Throughout this document, values are a machine-learned model's estimates of what the named functional would produce, not calculations or measurements. Some random noise has been added.

The ML-predicted HSE06 result for the Eb (positive means attraction) for neutral defects of the Fe_i–Bi_O complex in monoclinic InGaZnO4 (IGZO) (P2/m, monoclinic, alloy with ordered site occupancy) is 1.1 eV.
The table lists the ML-predicted HSE06 binding energy of the complex (neutral pair from neutral constituents, positive if bound) for a substitutional Na impurity at the B site adjacent to a B vacancy (Na(B)–V(B)) in hexagonal boron nitride as 3.4 eV.
Modelling S on O's site next to interstitial Ag in HfO2 (Pca21) with ML-predicted HSE06, one finds that the pairing energy for neutral pair from neutral constituents (energy released on pairing) is 0.6 eV.
ML-predicted HSE06 predicts the binding energy of the complex (positive = bound) for neutral defects for a Cr–Fe defect pair (Cr(i)–Fe(i)) in tetragonal germanium(IV) oxide to be about 0.1 eV.
When the Y-Al pair (Y(Zr)–Al(i)) in zirconium silicate (I41/amd, no. 141) is treated with ML-predicted HSE06, the pairing energy (neutral defects, positive = bound) is 6.60 eV.
This section concerns a F–Co defect pair (F<sub>N</sub>–Co<sub>i</sub>) in GaN, whose E<sub>bind</sub> for neutral defects (> 0 is attractive) in ML-predicted HSE06 is about 1.1 eV.
When an iron–vacancy defect pair (FeZr–VO) in baddeleyite (ZrO₂) is treated with ML-predicted HSE06, the pair binding energy (neutral pair from neutral constituents, > 0 is attractive) is about 4.10 eV.
Result for a nearest-neighbor C_i–Mo_i pair in cubic C (#227), ML-predicted HSE06 level, binding energy (positive if they attract) (between neutral defects): about 4.9 eV.
For Mn on Al's site next to interstitial Ni in theta-Al2O3 (C2/m), ML-predicted HSE06 gives the binding energy Eb (neutral defects, isolated defects minus complex) as about 1.0 eV.
In this work, the binding energy (positive if they attract) (between neutral defects) for a vacancy of O next to Ni on Hf's site in HfO2 (Pca21) at the ML-predicted HSE06 level is 5.08 eV.
